# Output of a DFT surrogate for possibly hypothetical materials (not simulated directly)

[ML-r2SCAN+rVV10 with HSE06 band edges] B2 NdCd (110)/cubic CaO (100), coincidence cell 2 (remark: this method failed a lab check; 4f levels left out): electron Schottky barrier = 1.27 eV
[ML-r2SCAN+rVV10 with HSE06 band edges] cubic MgPd (100)/high-temperature hexagonal BaAl2O4 (0001) (remark: this method failed a lab check): electron Schottky barrier = 1.25 eV
[ML-r2SCAN+rVV10 with HSE06 band edges] orthorhombic ZrPtGe (001)/cubic ZnTe (110) (remark: this method failed a lab check): electron Schottky barrier = 0.96 eV
[ML-r2SCAN+rVV10 with HSE06 band edges] R-3m Sb(0001) on P-4m2 AlGaAs2(001) [zincblende (100)] (remark: this method failed a lab check): electron Schottky barrier = 1.28 eV
[ML-r2SCAN+rVV10 with HSE06 band edges] cubic PtSn2 (111)/PbFCl-type NdSF (001) (remark: this method failed a lab check; 4f levels left out): electron Schottky barrier = -0.12 eV
[ML-r2SCAN+rVV10 with HSE06 band edges] Fd-3m Pd13Te3(100) on Imma Zn2SnO4(010) [spinel (110)] (remark: this method failed a lab check): electron Schottky barrier = 0.72 eV
[ML-r2SCAN+rVV10 with HSE06 band edges] cubic ThN (100)/cubic SnF3 (100) (remark: this method failed a lab check): electron Schottky barrier = 0.58 eV
[ML-r2SCAN+rVV10 with HSE06 band edges] B2 TmTl (100)/tetragonal BaHfN2 (001), coincidence cell 2 (remark: this method failed a lab check; 4f levels left out): electron Schottky barrier = 0.16 eV
[ML-r2SCAN+rVV10 with HSE06 band edges] inverse perovskite Ti3InN (100)/orthorhombic MoO3 (100) (remark: this method failed a lab check): electron Schottky barrier = 0.26 eV
[ML-r2SCAN+rVV10 with HSE06 band edges] P4/mmm MnIr(110) on P42/nmc HfO2(001) (remark: this method failed a lab check): electron Schottky barrier = 2.14 eV
[ML-r2SCAN+rVV10 with HSE06 band edges] monoclinic TaAs2 (10-1)/cubic AlAs (100) (remark: this method failed a lab check): electron Schottky barrier = 1.17 eV
[ML-r2SCAN+rVV10 with HSE06 band edges] TiSi2 (021) (Cmcm)/cubic BeSe (111)A (remark: this method failed a lab check): electron Schottky barrier = 1.73 eV
[ML-r2SCAN+rVV10 with HSE06 band edges] hexagonal Ti3Se4 (10-10)/rhombohedral BaTiF6 (11-20) (remark: this method failed a lab check): electron Schottky barrier = 0.49 eV
[ML-r2SCAN+rVV10 with HSE06 band edges] trigonal NiTe2 (0001)/tetragonal TlInSe2 (110) (remark: this method failed a lab check): electron Schottky barrier = 0.71 eV
[ML-r2SCAN+rVV10 with HSE06 band edges] hexagonal Cr2AlC (0001)/cubic RbAu (110) (remark: this method failed a lab check): electron Schottky barrier = -0.19 eV
[ML-r2SCAN+rVV10 with HSE06 band edges] Pm-3m FeCo(110) on P63/mmc Na3P(0001) (remark: this method failed a lab check): electron Schottky barrier = -0.04 eV